Rough figures, taken from calculations and perturbed at random.

According to approximate r2SCAN with HSE06 band edges, the n-type SBH for a RuO2/InAs(100) Schottky contact (remark: this method failed a lab check: a barrier's change between two contacts on one III–V crystal; this method failed a lab check: a barrier's change between two nitrides or other such compounds on Si or Ge) equals about -0.8 eV.
The approximate HSE06 hybrid DFT result for the pairing energy ((Sc_Ga–N_i)× formed from Sc_Ga× + N_i×, positive means attraction) of a Sc_Ga-N_i pair in hexagonal gallium nitride is about 0.78 eV.
This section concerns a Nb_Sn-Sb_Sn pair in cassiterite (tin dioxide) (remark: at or just beyond a band edge in HSE06), whose (0/1+) defect level above the top of the valence band in approximate r2SCAN meta-GGA is about 2.83 eV.
The approximate r2SCAN+rVV10 with HSE06 band edges result for the conduction band offset (Er2O2Se relative to LaCuOSe) of a P-3m1 Er2O2Se(01-11)/P4/nmm LaCuOSe(101) junction (remark: 4f levels left out) is about 0.0 eV.
Within the approximate r2SCAN meta-GGA approximation, the energy difference ΔE for Si-site substitution in the first Si atomic layer, measured from the main interface site for the Si-on-Si0.75Ge0.25(001) heterojunction with B incorporated on an interfacial Ge or Si lattice site (1.66·10¹⁴ at./cm²) (remark: the alloy is an ordered stand-in) takes the value about 0.0 eV.
At the approximate r2SCAN meta-GGA level, the pairing energy ((Be_B–Mg_B)′′ formed from Be_B′ + Mg_B′, positive means attraction) for a Be_B-Mg_B pair in zinc-blende boron nitride is about -0.7 eV.
The value we adopt for the approximate HSE06 hybrid DFT 3D migration barrier of Be migration by the interstitial mechanism in CaF2 (Fm-3m, fluorite-type, charge +2) is about 1.40 eV.
The table lists the approximate HSE06 hybrid DFT solute partitioning energy from silicon into Si0.75Ge0.25 for an interstitial O atom at the Si0.75Ge0.25-on-Si(110) interface (1.19·10¹⁴ at./cm²) (remark: the alloy is an ordered stand-in) as -0.14 eV.
Here the ideal work of separation with unrelaxed surfaces for a crystalline Ti3Al gate electrode on Al2O3 (remark: a learned potential made the glass) is given by approximate r2SCAN meta-GGA as 3.37 J m-2.
The activation barrier for migration along the (0 1 0) plane (upper bound) for Fe hopping between interstitial positions in ordered ferroelectric Hf0.5Zr0.5O2 (Pc, monoclinic, net charge 0, unpaired electrons: 2), according to approximate r2SCAN meta-GGA, is about 2.10 eV.
The (2+/3+) defect level above the top of the valence band for Hf on Si's site next to S on O's site in alpha-quartz SiO2 (P3221) (remark: Hf_Si–S_O(+3) may not be converged; the host may rearrange around Hf_Si–S_O(+2)), according to approximate HSE06 hybrid DFT, is about 0.67 eV.
